Surrogate-model predictions

{"formula": "fcc Rh(100) on tetragonal Ba₂HfS₄(101)", "xc": "ML-r2SCAN+rVV10", "remark": "this method failed a lab check: work of separation", "work of separation [J m-2]": 2.34}
{"formula": "CuPd(110) in contact with Al-terminated V₂AlC(0001)", "xc": "ML-r2SCAN+rVV10", "remark": "this method has passed no lab check, and failed one on pairs that react", "work of separation [J m-2]": 4.15}
{"formula": "Cd(0001) in contact with α-cristobalite-structured SiO₂(001)", "xc": "ML-r2SCAN+rVV10", "remark": "this method failed a lab check: a work of adhesion's change between two substrates", "work of separation [J m-2]": 0.91}
{"formula": "cubic TiW(100) [bcc (100)] on rhombohedral RbLaO₂(0001)", "xc": "ML-r2SCAN+rVV10", "remark": "this method failed a lab check: work of separation", "work of separation [J m-2]": 0.36}
{"formula": "P-3m1 Mg3Sb2(0001) on P21 Te2O5(100)", "xc": "ML-r2SCAN+rVV10", "work of separation [J m-2]": 2.95}
{"formula": "hexagonal Ta₂AlC(0001) on β-NaN₃(112̄0)", "xc": "ML-r2SCAN+rVV10", "remark": "this method failed a lab check: work of separation", "work of separation [J m-2]": 0.82}
{"formula": "Mg(0001) in contact with MoN(0001)", "xc": "ML-r2SCAN+rVV10", "remark": "this method has passed no lab check, and failed one on pairs that react", "work of separation [J m-2]": 3.05}
{"formula": "fcc Au(100) on tetragonal SrS₂(112)", "xc": "ML-r2SCAN+rVV10", "remark": "this method failed a lab check: work of separation", "work of separation [J m-2]": 1.12}
{"formula": "P63/mmc Hf(10-11) on P21/c Ba2Bi2O5(10-1)", "xc": "ML-r2SCAN+rVV10", "remark": "this method failed a lab check: work of separation", "work of separation [J m-2]": 2.88}
{"formula": "hexagonal Zr(0001) on orthorhombic Y₄C₅(010)", "xc": "ML-r2SCAN+rVV10", "work of separation [J m-2]": 3.55}
{"formula": "Pt₃Sn(111) in contact with W-terminated WC(0001)", "xc": "ML-r2SCAN+rVV10", "remark": "this method has passed no lab check, and failed one on pairs that react", "work of separation [J m-2]": 4.8}
{"formula": "Li(110) on YB-ended YB2(11−21) (aluminium diboride structure)", "xc": "ML-r2SCAN+rVV10", "remark": "this method has passed no lab check, and failed one on pairs that react", "work of separation [J m-2]": 1.76}
{"formula": "NaCl-type ThSe(100) on cubic SrO(100)", "xc": "ML-r2SCAN+rVV10", "remark": "this method failed a lab check: work of separation", "work of separation [J m-2]": 0.5}
{"formula": "Pm-3m ScPt3(111) on Fm-3m PrH2(111)", "xc": "ML-r2SCAN+rVV10", "work of separation [J m-2]": 2.69}
{"formula": "Fd-3m LaNi2(110) on P6/mmm LaCu2(10-11)", "xc": "ML-r2SCAN+rVV10", "work of separation [J m-2]": 2.35}
{"formula": "Pm-3m CoAl(110) on Pm-3n V3Si(110)", "xc": "ML-r2SCAN+rVV10", "work of separation [J m-2]": 4.62}
{"formula": "cubic YSe(100) on orthorhombic CaCl₂(010)", "xc": "ML-r2SCAN+rVV10", "remark": "this method failed a lab check: work of separation", "work of separation [J m-2]": 0.65}
{"formula": "Ta(110) in contact with Y₂SiO₅(001)", "xc": "ML-r2SCAN+rVV10", "remark": "this method failed a lab check: a work of adhesion's change between two substrates", "work of separation [J m-2]": 1.35}
{"formula": "orthorhombic TaVO₅(100) on tetragonal HfO₂(001)", "xc": "ML-r2SCAN+rVV10", "work of separation [J m-2]": 0.44}
{"formula": "bcc Li(110) on cubic Pd₃Sn(100)", "xc": "ML-r2SCAN+rVV10", "work of separation [J m-2]": 3}
{"formula": "hexagonal Sr(0001) on monoclinic NdCuS₂(001)", "xc": "ML-r2SCAN+rVV10", "remark": "this method failed a lab check: work of separation", "work of separation [J m-2]": 1.34}
{"formula": "delafossite PtCoO₂(0001) on rhombohedral Y₆WO₁₂(101̄1)", "xc": "ML-r2SCAN+rVV10", "remark": "this method failed a lab check: work of separation", "work of separation [J m-2]": 2.41}
{"formula": "Li(110) on OsO2(101) (rutile structure)", "xc": "ML-r2SCAN+rVV10", "remark": "this method has passed no lab check, and failed one on pairs that react", "work of separation [J m-2]": 2.86}
{"formula": "P-3m1 ZrTe2(0001) on Fd-3m Ti2C(111)", "xc": "ML-r2SCAN+rVV10", "work of separation [J m-2]": 2.2}
{"formula": "tetragonal NbAs(001) on orthorhombic Bi₂SiO₅(100)", "xc": "ML-r2SCAN+rVV10", "remark": "this method failed a lab check: work of separation", "work of separation [J m-2]": 3.49}
{"formula": "Cc Cu2GeS3(010) on F-43m ScNiBi(110)", "xc": "ML-r2SCAN+rVV10", "work of separation [J m-2]": 1.72}
{"formula": "orthorhombic Zr₂Se(010) on hexagonal LiPd(101̄0)", "xc": "ML-r2SCAN+rVV10", "work of separation [J m-2]": 3.18}
{"formula": "cubic Nb₃Ge(111) on cubic La(100)", "xc": "ML-r2SCAN+rVV10", "work of separation [J m-2]": 2.77}
{"formula": "monoclinic TaAs₂(201̄) on antifluorite Ir₂P(111)", "xc": "ML-r2SCAN+rVV10", "work of separation [J m-2]": 2.7}
{"formula": "Ce(111) in contact with WO₂(111)", "xc": "ML-r2SCAN+rVV10", "remark": "this method has passed no lab check, and failed one on pairs that react", "work of separation [J m-2]": 2.58}
{"formula": "I4/mcm W5Si3(101) on I4/mcm W2B(211)", "xc": "ML-r2SCAN+rVV10", "work of separation [J m-2]": 5.16}
{"formula": "B2 ErMg(110) on rhombohedral Sb₂Te₃(0001)", "xc": "ML-r2SCAN+rVV10", "remark": "this method failed a lab check: work of separation", "work of separation [J m-2]": 1.9}